Compound & Method & Remark & Predicted gap without tail states [eV] \\
\hline
a-As$_{0.43}$Se$_{0.33}$Te$_{0.15}$Si$_{0.09}$ & ML-r²SCAN+D3 & a learned potential made the glass & 1.49 \\